## Nb$_{11}$ZrSi$_{24}$ [C2, #5], (100) facet
ML-r2SCAN results
surface energy per unit area: 2.2 J m⁻²

## Sr$_3$ScB$_4$Ir$_4$ [Cmmm, #65], (131) facet
ML-r2SCAN+rVV10 results
surface energy per unit area: 1.3 J m⁻²

## Ag$_2$Se$_2$O$_7$ [P$\bar{1}$, #2], ($\bar{1}$11) facet
ML-r2SCAN results
surface energy per unit area: 0.2 J m⁻²

## V$_3$O$_{10}$As [P$\bar{4}$, #81], (102) facet
ML-r2SCAN results
surface energy per unit area: 0.5 J m⁻²

## MgIn$_2$F$_6$ [Fm$\bar{3}$m, #225], (331) facet
ML-r2SCAN+rVV10 results
surface energy per unit area: 0.4 J m⁻²

## K2AgPN4 [I-4], (100) surface
ML-r2SCAN results
surface energy per unit area: 0.6 J m⁻²

## TiH2TeO6 [P1], (-111) surface
ML-r2SCAN+D4 results
surface energy per unit area: 0.7 J m⁻²

## Nb5V10Si3Ge5 [Imm2], (001) surface
ML-r2SCAN results
surface energy per unit area: 2.3 J m⁻²

## Au$_2$Hf [I4/mmm, #139], (213) facet
ML-LDA results
surface energy per unit area: 1.9 J m⁻²

## LiLaTa2O7 [R3m], (10-14) surface
ML-r2SCAN+U results
surface energy per unit area: 1.2 J m⁻²

## Al$_5$Ta$_4$ [I4/mmm, #139], (301) facet
ML-r2SCAN results
surface energy per unit area: 2.0 J m⁻²

## Co$_2$Al$_3$CuY$_3$ [P$\bar{6}$2m, #189], (10$\bar{1}$1) facet
ML-r2SCAN results
surface energy per unit area: 1.5 J m⁻²

## AgPtBa$_4$ [C2/c, #15], (011) facet
ML-r2SCAN results
surface energy per unit area: 0.3 J m⁻²

## PdIr$_{15}$TiTa$_3$ [P$\bar{6}$, #174], (21$\bar{3}$1) facet
ML-r2SCAN results
surface energy per unit area: 2.9 J m⁻²

## Al$_2$Cu$_4$W$_3$ [P$\bar{3}$m1, #164], (10$\bar{1}$0) facet
ML-r2SCAN results
surface energy per unit area: 2.4 J m⁻²

## BiFe$_2$Ga$_2$In$_3$O$_{12}$ [P3, #143], (10$\bar{1}$2) facet
ML-r2SCAN results
surface energy per unit area: 1.1 J m⁻²

## GaGe3N5 [P-6], (21-31) surface
ML-r2SCAN results
surface energy per unit area: 1.5 J m⁻²

## Y$_{10}$Ti$_3$Au$_2$Sr$_2$ [Cmce, #64], (201) facet
ML-r2SCAN results
surface energy per unit area: 0.9 J m⁻²

## AlIr$_5$Sc$_4$ [P4/mmm, #123], (001) facet
ML-r2SCAN results
surface energy per unit area: 2.3 J m⁻²

## Ba2In9Au [Cm], (21-1) surface
ML-RPBE results
surface energy per unit area: 0.3 J m⁻²

## NaAg3Sc4S8 [C2], (001) surface
ML-r2SCAN+rVV10 results
surface energy per unit area: 0.7 J m⁻²

## Sr2PrInSe5 [Cmc21], (100) surface
ML-r2SCAN+rVV10 results
surface energy per unit area: 0.8 J m⁻²

## ZnCu$_3$La$_4$ [Pmm2, #25], (110) facet
ML-r2SCAN+rVV10 results
surface energy per unit area: 1.0 J m⁻²

## Ga5Al5Sb8As2 [P2], (12-2) surface
ML-r2SCAN results
surface energy per unit area: 0.6 J m⁻²

## Mg(ONa)2 [P21/c], (10-1) surface
ML-r2SCAN results
surface energy per unit area: 0.8 J m⁻²

## Al$_4$FeTa$_3$ [I4/mmm, #139], (101) facet
ML-r2SCAN results
surface energy per unit area: 2.2 J m⁻²

## Ga2AlAsSe3 [Cm], (010) surface
ML-r2SCAN results
surface energy per unit area: 0.5 J m⁻²

## Cu2SnSiSe2S2 [C2], (201) surface
ML-r2SCAN results
surface energy per unit area: 0.3 J m⁻²

## Fe$_8$GeAsPt$_6$ [Pmmn, #59], (010) facet
ML-PBEsol results
surface energy per unit area: 1.6 J m⁻²

## HoScS3 [Pnma], (011) surface
ML-r2SCAN+rVV10 results
surface energy per unit area: 1.0 J m⁻²

## In$_5$Te$_3$ [Cmcm, #63], (131) facet
ML-r2SCAN+rVV10 results
surface energy per unit area: 0.4 J m⁻²

## La$_4$O$_{10}$ [C2/m, #12], (110) facet
ML-r2SCAN results
surface energy per unit area: 0.6 J m⁻²